{"compound": "monoclinic Cs₂Y₂PaSe₁₀S₈", "space_group": "C2/m, no. 12", "method": "ML-HSE06", "predicted band gap [eV]": 1.6}